Estimated by a model fitted to DFT

Cd-vacancy-assisted migration of Cd-site Ti in cadmium telluride (q=0) was studied in ML-DFT-r2SCAN, where its migration barrier equals 1.5 eV.

Within ML-estimated DFT-r2SCAN, Br migration by the vacancy mechanism in TiC in Fm-3m (rock-salt, on Ti's site, paired with a vacancy of Ti) is found to have a migration barrier of 4.61 eV.

Within ML-predicted DFT-r2SCAN, diffusion of interstitial vanadium in zinc-blende ZnS in No. 216 (q=+3) is found to have a migration barrier of 1.25 eV.

Within ML-predicted DFT-HSE06, diffusion of interstitial Cr in diamond-cubic carbon in No. 227 (q=+1) is found to have a migration barrier of 1.87 eV.

Diffusion of interstitial vanadium in aluminum arsenide (q=0) was studied in ML-predicted DFT-HSE06, where its migration barrier equals 1.53 eV.

Within surrogate DFT-HSE06, diffusion of interstitial As in wurtzite beryllia in No. 186 (q=0) is found to have a migration barrier of 1.21 eV.

B-vacancy-assisted migration of B-site Ge in zinc-blende boron nitride in No. 216 (q=-2) was studied in surrogate DFT-r2SCAN, where its migration barrier equals 3.56 eV.

Within ML-DFT-r2SCAN, diffusion of interstitial Te in ordered crystalline IGZO in No. 10 (q=+2) is found to have a migration barrier of 1.06 eV.

Ta-vacancy-assisted migration of Ta-site In in bcc tantalum metal in No. 229 was studied in estimated DFT-r2SCAN, where its migration barrier equals 1 eV.

Diffusion of interstitial Te in zinc(II) selenide (q=0) was studied in surrogate DFT-HSE06, where its migration barrier equals 0.76 eV.